Ba4Ta2O9 (space group P21/c)
functional: ML-HSE06
predicted VBM–CBM gap: 5.23 eV

KNaTaWO₆ (space group C2, monoclinic)
functional: ML-HSE06
predicted VBM–CBM gap: 0.18 eV

ZnSnCl₆ (space group P3̄1m, trigonal)
functional: ML-HSE06
predicted VBM–CBM gap: 4.03 eV

Cs2Li2MgUF12 (space group P-1)
functional: ML-DD-RSH-CAM with spin-orbit coupling
predicted VBM–CBM gap: 8.69 eV

Bi₄Sb₂Au₄Se₇S₆ (space group P1̄, triclinic)
functional: ML-HSE06+D3
predicted VBM–CBM gap: 1.05 eV

La₇NiTe₉ (space group Cmc2₁, orthorhombic)
functional: ML-HSE06
predicted VBM–CBM gap: 0.06 eV

Rb₂MoS₂O₂ (space group R3̄m, rhombohedral)
functional: ML-HSE06
predicted VBM–CBM gap: 3.29 eV

KInTaCl₆ (space group P2/c, monoclinic)
functional: ML-HSE06
predicted VBM–CBM gap: 1.60 eV

Hf₄Te₂₃ (space group C2/m, monoclinic)
functional: ML-HSE06
predicted VBM–CBM gap: 0.44 eV

BaEr2NiO5 (space group I4/mcm)
functional: ML-G0W0 with spin-orbit coupling
remark: 4f levels left out
predicted VBM–CBM gap: 3.63 eV

K2Cu3S2I (space group R-3m)
functional: ML-HSE06
predicted VBM–CBM gap: 2.81 eV

Ra₂Pa₂O₇ (space group Imma, orthorhombic)
functional: ML-HSE06
predicted VBM–CBM gap: 4.67 eV

Cu₂HgSc₂Te₅ (space group C222₁, orthorhombic)
functional: ML-HSE06
predicted VBM–CBM gap: 0.91 eV

CsNbBr6 (space group C2/c)
functional: ML-HSE06
predicted VBM–CBM gap: 2.35 eV

Al₃AsS₃ (space group R3m, rhombohedral)
functional: ML-DD-RSH-CAM with spin-orbit coupling
predicted VBM–CBM gap: 2.70 eV

Se₂HgSnTe₂S₂ (space group C2, monoclinic)
functional: ML-HSE06
predicted VBM–CBM gap: 0.90 eV

Ca₂ZrGeO₆ (space group P2₁2₁2, orthorhombic)
functional: ML-PBE0
predicted VBM–CBM gap: 6.64 eV

Cs₂UF₆ (space group P6̄2m, hexagonal)
functional: ML-HSE06
predicted VBM–CBM gap: 3.60 eV

Sr4Al2In4MoO16 (space group Cm)
functional: ML-HSE06
predicted VBM–CBM gap: 3.54 eV

V₁₄Cr₇Fe₃Mo₂₁Pt₂ (space group P1, triclinic)
functional: ML-HSE06
predicted VBM–CBM gap: 0.00 eV

Cs₂MgCdI₆ (space group Fm3̄m, cubic)
functional: ML-HSE06
predicted VBM–CBM gap: 1.76 eV

KRaAmMoO₆ (space group F4̄3m, cubic)
functional: ML-HSEsol
predicted VBM–CBM gap: 1.69 eV

BaSr4S5 (space group Immm)
functional: ML-HSE06
predicted VBM–CBM gap: 3.31 eV

GdIn₃Cu₃PbO₉ (space group P2₁/c, monoclinic)
functional: ML-GW (G₀W₀@r2SCAN)
predicted VBM–CBM gap: 1.82 eV

KAl₃Sb₂Te₂ (space group P4̄m2, tetragonal)
functional: ML-HSEsol
predicted VBM–CBM gap: 1.67 eV

TlInAl₂Br₈ (space group R3̄, rhombohedral)
functional: ML-HSE06
predicted VBM–CBM gap: 4.33 eV

Li₂Ba₄MgMoO₆F₆ (space group I4/mmm, tetragonal)
functional: ML-HSE06
predicted VBM–CBM gap: 3.08 eV

RbCrTe2 (space group R3m)
functional: ML-HSE06
predicted VBM–CBM gap: 0.98 eV

Sc₂S₃ (space group Pbcn, orthorhombic)
functional: ML-GW (G₀W₀@r2SCAN)
predicted VBM–CBM gap: 2.94 eV

Ag₂InSe₃ (space group Cc, monoclinic)
functional: ML-HSE06
predicted VBM–CBM gap: 0.00 eV

Fe₁₁O₁₆ (space group P6₃mc, hexagonal)
functional: ML-HSE06
predicted VBM–CBM gap: 1.12 eV

Na₂TlScI₆ (space group Fm3̄m, cubic)
functional: ML-HSE06
predicted VBM–CBM gap: 3.14 eV